ML-r2SCAN with hybrid band edges predicts that amorphous Ta0.8Al0.2B2.4 on GaN (remark: a learned potential made the glass; this method failed a lab check) has a ΔEc (Ta0.8Al0.2B2.4 minus GaN) of 1.00 eV.